formula & symmetry & functional & ΔE to next CB [eV] \\
\hline
C13H14Br3O4P & C2 & ML-r2SCAN+rVV10 & 0.05 \\